Learned estimates of DFT results for real and hypothetical materials.

We ran ML-r²SCAN+rVV10 on NaAgI2 (Cm) and found that its electron effective mass is 0.30 m0. When the (10-10) surface of Ca5Ni2O9 (P321) is calculated with ML-r²SCAN, the ΔE_N* (r2SCAN) is 1.21 eV. We ran ML-r²SCAN+rVV10 on non-crystalline Si$_{0.76}$Al$_{0.17}$B$_{0.07}$O$_{1.88}$ (remark: a learned potential made the glass) and found that its formation energy per atom is -2.95 eV/atom. When CuAmBa$_3$GeO$_7$ (P2$_1$/m) is calculated with ML-r²SCAN, the E$_{form}$ is -2.57 eV/atom.